Formula & Symmetry & Functional & Eg (r2SCAN, no SOC) [eV] \\
\hline
HfMgIn6Bi2O15 & P312 & ML-r2SCAN & 2.66 \\
Cs4Zn3F10 & Cmce & ML-r2SCAN & 5.72 \\
HgC10N2H8Br2 & Cmmm & ML-r2SCAN & 1.97 \\
Ba24Nb15VO64 & R3m & ML-r2SCAN & 3.28 \\
Ra3V2S8 & R-3m & ML-r2SCAN & 1.61 \\
Ge11H17N5O5 & C2 & ML-r2SCAN & 3.55 \\
Tl2Hg2OsO6 & P21 & ML-r2SCAN & 0.91 \\
NaPtCoO4 & Imma & ML-r2SCAN & 1.65 \\
NaHgSBr & P21212 & ML-r2SCAN & 2.60 \\
Hg3Sb8S15 & C2/c & ML-r2SCAN & 1.61 \\
InSiAg5H5F7 & Pccm & ML-r2SCAN & 1.42 \\
RbH2AsO4 & Fdd2 & ML-r2SCAN & 4.90 \\
Ca4Mg4Os3H22 & P-43m & ML-r2SCAN & 3.19 \\
Sr3La4O9 & R3 & ML-r2SCAN & 3.72 \\
Ca6SeS3O2 & P3m1 & ML-r2SCAN & 2.70 \\
Ga2Si2BiS6 & Pnna & ML-r2SCAN & 1.75 \\
Fr3P2H9 & P-3m1 & ML-r2SCAN & 2.60 \\
Cs3LaTlSbBr3Cl9 & P-1 & ML-r2SCAN & 3.06 \\
C6H8AgBS4N4 & P-1 & ML-r2SCAN & 3.22 \\
TlYCr2O8 & P-3m1 & ML-r2SCAN & 2.86 \\
Cs2Zr3Te7S12 & Ama2 & ML-r2SCAN & 1.01 \\
Na2CsP & Pm & ML-r2SCAN & 0.86 \\
Sr3Sc4S9 & R32 & ML-r2SCAN & 2.01 \\
LaZnAsO & R-3m & ML-r2SCAN & 1.18 \\
Rb4Sr4CeThU2O16 & P1 & ML-r2SCAN & 2.17 \\
P2Te2O9 & P21/c & ML-r2SCAN & 4.18 \\
NaCsGeF6 & P-31c & ML-r2SCAN & 7.17 \\
C18H4F10N2O & P1 & ML-r2SCAN & 2.30 \\
TlAs4O6I & P6/mmm & ML-r2SCAN & 3.16 \\
Be(HF)2(AsF6)2 & P2/c & ML-r2SCAN & 6.52 \\
KRbAgP & P21/m & ML-r2SCAN & 1.39 \\
Ca3V3Hg3N2O12F9 & P-1 & ML-r2SCAN & 2.61 \\